# Approximate values from a learned model for possibly hypothetical materials (not first-principles results)

ML-DFT (r2SCAN) run on HfTh2Al3Ga2Ge (No. 189) finished: C33 = 160 GPa
ML-r2SCAN+U run on InCrMo2O8 (No. 164) finished: in-plane (ab) electron effective mass = 2.04 m_0